Learned estimates of DFT results for known or invented materials (not calculations)

ML-r2SCAN+rVV10 gives Sn–Ta–Sb glass (44 at.% Sn, 42 at.% Ta and 14 at.% Sb) (remark: a learned potential made the glass) a mass per unit volume of 10.4 g/cm3.

ML-r2SCAN+rVV10 predicts that Si-Mg-O-N glass (cation ratio Si:Mg = 81:19, N/(N+O) = 0.11) (remark: a learned potential made the glass) has an energy of formation from the elements of -2.7 eV per atom.

ML-DFT (r2SCAN) predicts that FeIr on a-HfO2, interfacial oxygen 7 nm⁻² (remark: a learned potential made the glass; this method failed a lab check) has an EWF of 5.4 eV.

an ML model of the study of a defect (r2SCAN+rVV10, against HSE06's band edges) gives a Sr-on-Te substitution in Mg2Cd3Te4S (I-42m, #121) (remark: further charges may be stable) a defect formation energy (DFE) with EF at the center of the band gap, under defect-favoring growth conditions of 2.6 eV.

ML-DFT (r2SCAN) gives scheelite-type thallous perrhenate a B0 of 25 GPa.

ML-r2SCAN+rVV10 gives C9H12NiNO3 (P-1, #2) a B0 of 17 GPa.

ML-DFT (r2SCAN) predicts that LaCu2Si2 (Cmcm, #63) has a plasma energy ħω_p of 4.3 eV.

an ML model of the study of adsorption in HSE06+D4 (starting from r2SCAN+rVV10's structures) predicts that the (11-20) surface of Y3MgAlS7 (P63) has a ΔE_ads of S (HSE06-D4) of -0.2 eV.